Surrogate-model predictions

alpha-Ge, Mn_i-O_i pair | ML-estimated HSE06 | energy lowering upon pairing, Mn_i(+2) + O_i(0) → Mn_i–O_i(+2): 0.54 eV
rutile SnO2, Ba on Sn's site next to Fe on Sn's site | ML-estimated HSE06 | binding energy associated with Ba_Sn(0) + Fe_Sn(+1) → Ba_Sn–Fe_Sn(+1): 0.98 eV
cubic Sc2O3 in Ia-3, nearest-neighbor pair of an Y_Sc substitution and substitutional B on the Sc sublattice | ML-HSE06 | stabilization energy of the pair in B_Sc(-2) + Y_Sc(0) → B_Sc–Y_Sc(-2): 0.41 eV
bulk 2H-WS2, nearest-neighbour configuration of substitutional Ca on the W site and Ge occupying one W site | estimated HSE06 | defect-pair binding energy for Ca_W(0) + Ge_W(0) → Ca_W–Ge_W(0): 0.76 eV
argutite (GeO2), Mg-on-Ge substitution and Sn substituting for Ge side by side | estimated HSE06 | binding energy (attraction positive) for Mg_Ge(-2) + Sn_Ge(0) → Mg_Ge–Sn_Ge(-2): 0 eV
litharge-type SnO, V_O-C_i complex | ML-HSE06 | stabilization energy of the pair in v_O(0) + C_i(0) → v_O–C_i(0): 1.43 eV
beta-Ga2O3, Nb_Ga-W_Ga pair | ML-predicted HSE06 | stabilization energy of the pair in Nb_Ga(+1) + W_Ga(0) → Nb_Ga–W_Ga(+1): 0.25 eV
c-Si, N interstitial as a nearest neighbour of one Pd atom in place of a host Si atom | estimated HSE06 | binding energy (attraction positive) for Pd_Si(0) + N_i(+1) → Pd_Si–N_i(+1): 1.28 eV
anatase TiO2, W on Ti's site next to interstitial O | surrogate HSE06 | binding energy of the pair in charge state 0: 0.6 eV
m-ZrO2, complex of an oxygen-site vacancy and vanadium in an interstitial position | ML-HSE06 | binding energy of the complex for Fermi level at the conduction band minimum (energy cost of separating the pair): 1.26 eV
HfZrO4 in Pc, nearest-neighbour pair of the Al_Hf substitutional defect and a single O vacancy, an ordered alloy | ML-estimated HSE06 | binding energy, neutral complex from neutral partners: 3.54 eV
wurtzite AlN in P63mc, 1NN complex of one Cr atom in an interstitial position with Zn on the Al sublattice | estimated HSE06 | binding energy with the Fermi level at the valence band's top: 1.11 eV
polar orthorhombic HfO2 in Pca21, vacancy on the Hf sublattice and the Y_Hf substitutional defect side by side | ML-predicted HSE06 | charge-neutral pair binding energy: 0.88 eV
cubic In2O3, complex of carbon on the oxygen site and a Cd_In substitution | estimated HSE06 | reaction energy gain for C_O(+6) + Cd_In(-1) → C_O–Cd_In(+5): 3.37 eV
zinc-blende GaAs, Mg_Ga-Na_i pair | ML-predicted HSE06 | complex binding energy for total charge 0: 0.39 eV
α-Al2O3 in R-3c, C_Al-Nb_Al pair | ML-HSE06 | charge-neutral pair binding energy: 2.24 eV
hexagonal GaN, oxygen on the nitrogen site beside hafnium at a gallium site | ML-predicted HSE06 | binding energy, neutral complex from neutral partners: -0.25 eV
beta-Si3N4, Ag on Si's site next to a vacancy of Si | ML-estimated HSE06 | binding energy (positive if they attract) (Ag_Si(+1) + v_Si(0) → Ag_Si–v_Si(+1)): 2.74 eV
cuprite Cu2O, Te_O-V_Cu pair | estimated HSE06 | energy gain upon Te_O(0) + v_Cu(0) → Te_O–v_Cu(0): 2.29 eV
sphalerite-type CdTe, B on Cd's site next to Ba on Cd's site | ML-estimated HSE06 | Fermi-level-dependent binding energy at the valence band's top: 0.34 eV
α-quartz SiO2, complex of Zr substituting for Si and Be occupying one Si site at nearest-neighbour separation | estimated HSE06 | E_B (neutral): 1.2 eV
diamond, Si on C's site next to interstitial N | estimated HSE06 | pair binding energy (Si_C(0) + N_i(0) → Si_C–N_i(0)): 0.29 eV
bulk 2H-MoS2, extra O atom between lattice sites adjacent to substitutional B on the Mo site | ML-predicted HSE06 | binding energy evaluated at the conduction band's bottom: 0.28 eV
orthorhombic Si2N2O, Cl_O-Sn_Si complex | surrogate HSE06 | binding energy of the neutral pair: 1.34 eV
bulk hexagonal BN, Ta at a B site beside a C atom occupying a B site | ML-HSE06 | binding energy (positive if they attract) (C_B(0) + Ta_B(-2) → C_B–Ta_B(-2)): 1.31 eV
rock-salt MgO, Ti atom occupying a Mg site beside substitutional C on the O sublattice | estimated HSE06 | binding energy (positive if they attract) (C_O(+4) + Ti_Mg(+2) → C_O–Ti_Mg(+6)): -2.58 eV
bixbyite Y2O3, complex of substitutional S on the O sublattice and Si substituting for Y | estimated HSE06 | energy lowering upon pairing, S_O(+4) + Si_Y(+1) → S_O–Si_Y(+5): 1.33 eV
crystalline InGaZnO4, with Ga and Zn ordered in rows, B_In substitution next to W in place of one Zn atom | estimated HSE06 | binding energy (positive if they attract) (between neutral defects): 0.36 eV
4H-SiC, substitutional Zn on the C sublattice paired with interstitial F | surrogate HSE06 | stabilization energy of the pair in Zn_C(-2) + F_i(-1) → Zn_C–F_i(-3): -0.47 eV